Within ML-r2SCAN+rVV10, a-Si<sub>22</sub>C<sub>76</sub>H<sub>2</sub> (at.%, density 2.462 g/cm³) (remark: a learned potential made the glass) is found to have a mean nearest-neighbour bond distance of 1.689 Å.
Within ML-r2SCAN+rVV10, a-Ge<sub>42</sub>As<sub>25</sub>P<sub>4</sub>Te<sub>29</sub> (remark: a learned potential made the glass) is found to have a mean nearest-neighbour bond distance of 2.567 Å.